Estimated by a model fitted to DFT

Calculations on YPd<sub>3</sub>(110) deposited on hexagonal Co(10-11) with surrogate r²SCAN+rVV10 yield a work of separation of 3.15 J/m².